Machine-learning estimates, not calculations

{"formula": "4H-SiC", "sg": "P63mc", "case": "single C vacancy immediately neighbouring one Si atom in place of a host C atom", "xc": "estimated HSE06", "remark": "shallow levels aren't counted", "thermodynamic +1/0 level above the valence band [eV]": 1.52}
{"formula": "m-ZrO2", "case": "Li on Zr's site next to Si on Zr's site", "xc": "ML-estimated HSE06", "remark": "shallow levels aren't counted", "ε(-1/-3) referenced to the valence band edge [eV]": 1.83}
{"formula": "zinc-blende AlAs", "sg": "F-43m", "case": "Zr on Al's site next to interstitial Na", "xc": "surrogate HSE06", "remark": "shallow levels aren't counted", "ε(+1/0) above the valence band maximum [eV]": 1.57}
{"formula": "polar orthorhombic HfO2", "case": "one As atom in place of a host Hf atom adjacent to As on the Hf sublattice", "xc": "surrogate HSE06", "remark": "shallow levels aren't counted", "ε(-4/-6) above the valence band maximum [eV]": 5.24}
{"formula": "monoclinic Ga2O3", "case": "Ti atom occupying a Ga site paired with an extra, interstitial Ga atom", "xc": "estimated HSE06", "remark": "shallow levels aren't counted", "+3/+1 level, VBM-referenced [eV]": 3.63}
{"formula": "zinc-blende GaAs", "sg": "F-43m", "case": "nearest-neighbor pair of Cu in place of one Ga atom and Ca at a Ga site", "xc": "ML-estimated HSE06", "remark": "shallow levels aren't counted", "position of the -1/-2 level above the VBM [eV]": 0.45}
{"formula": "Hf0.5Zr0.5O2 in hafnia's polar orthorhombic form, with Hf and Zr in alternate (001) planes", "case": "nearest-neighbour configuration of one In atom in place of a host Hf atom and a vacancy on the Zr sublattice", "xc": "estimated HSE06", "remark": "shallow levels aren't counted", "E(-3/-5) − E_VBM [eV]": 2.18}
{"formula": "CaF2", "sg": "Fm-3m", "case": "P atom occupying a Ca site paired with a Li atom at an interstitial site", "xc": "surrogate HSE06", "remark": "shallow levels aren't counted", "transition level above valence band (+4/+2) [eV]": 3}